Formula & Space group & System & Functional & Result \\
\hline
TiZr₂B & R3̄m, #166 & (101̄4) facet & ML-RPBE & DFT-RPBE OH adsorption energy -2.24 eV \\
Hf₂Te & P6₃/mmc, #194 & (0001) facet & an ML model of the study of adsorption in HSE06 (starting from r²SCAN's structures) & H₂O adsorption energy (HSE06) -0.94 eV \\
Tc₂Cu₃Ti₂Sb₇ & R3m, #160 & (011̄8) facet & ML-RPBE & N adsorption energy (RPBE) -0.32 eV \\
ordered Ti₀.₂₅Zr₀.₇₅ & Pm3̄m, #221 & (111) facet & an ML model of the study of adsorption in HSE06 (starting from r²SCAN's structures) & CO adsorption energy (HSE06) -3.41 eV \\
RuW2Se4 & P-1 & (120) surface & ML-RPBE & DFT-RPBE OH adsorption energy 0.33 eV \\
BaSr7 & Fm-3m & (331) surface & ML-RPBE & H adsorption energy (RPBE) -0.57 eV \\
GaCo₂N₃ & Imm2, #44 & (110) facet & ML-DFT (r2SCAN) & r2SCAN-calculated hydrogen adsorption energy ΔE_H -0.91 eV \\
Zr₅Sr₂O₉ & P4/mmm, #123 & (001) facet & ML-DFT (r2SCAN) & r2SCAN-calculated fluorine adsorption energy ΔE_F -3.04 eV \\
Pd₂Ru₃Fe₃ & P2/m, #10 & (111) facet & ML-RPBE & DFT-RPBE N₂ adsorption energy -0.65 eV \\
MgGa₂Ge & P2₁/m, #11 & (100) facet & an ML model of the study of adsorption in HSE06 (starting from r²SCAN's structures) & ΔE_S* (HSE06) -0.98 eV \\
ordered GaSb₀.₅As₀.₅ & P4̄m2, #115 & (114) facet & an ML model of the study of adsorption in HSE06 (starting from r²SCAN's structures) & ΔE_F* (HSE06) -0.22 eV \\
Hg₂Sn₃Cu₆ZnSe₃S₉ & P2₁/m, #11 & (102̄) facet & an ML model of the study of adsorption in HSE06 (starting from r²SCAN's structures) & ΔE_O* (HSE06) 2.06 eV \\
Co₂LiSi & Fm3̄m, #225 & (110) facet & ML-RPBE & H adsorption energy (RPBE) -0.92 eV \\
ScBiS₃ & Pnma, #62 & (001) facet & an ML model of the study of adsorption in HSE06+D4 (starting from r²SCAN+rVV10's structures) & energy of adsorption of H₂O from the D4-corrected HSE06 hybrid functional -0.64 eV \\
SnGaAg₅ & C2/c, #15 & (010) facet & ML-DFT (r2SCAN) & r2SCAN-calculated hydrogen adsorption energy ΔE_H 0.13 eV \\
LaGaAl & C2/m & (40-1) surface & ML-DFT (r2SCAN) & r²SCAN adsorption energy of COOH -1.87 eV \\